# ML estimates (not calculations)

ML-r2SCAN+rVV10 run on trigonal BaMg₂As₂(101̄1) deposited on orthorhombic LaCrO₃(001), fit 2 (remark: this method failed a lab check) finished: work of separation = 1.00 J/m²
ML-r2SCAN+rVV10 run on trigonal SnS₂(0001) deposited on orthorhombic BaCu₂Se₂(101) (remark: this method failed a lab check) finished: work of separation = 0.51 J/m²